Formula  Symmetry  Theory  Mass density [g/cm3]
Si3Ge9As16  I-42m  ML-DFT-r2SCAN  4.9